Estimates from a network trained on simulations for materials that may not exist (not first-principles results).

Calculations on ML ZrSe2/RhTe2 with ML-r2SCAN+rVV10 with HSE06 band edges (remark: this method failed a lab check) yield a barrier height ΦBn of 0.27 eV.